Estimates from a network trained on simulations for known or invented materials.

Calculations on a Se dopant on a P site (Se_P) in Cd1 P2 in P43212 (at the allowed chemical potentials that minimize its formation energy) with ML-r2SCAN with HSE06 band edges (remark: further charges may be stable) yield a defect formation enthalpy with the Fermi energy at midgap of 1.31 eV.